Q: What does ML-r²SCAN give for Sc4Ni3Rh [Pmm2]?
A: The elastic tensor component C33 is 152 GPa.